ML-r2SCAN+rVV10 gives a trigonal titanium ditelluride (0001)/cubic FeNi3(110) junction a contact potential of 0.6 eV.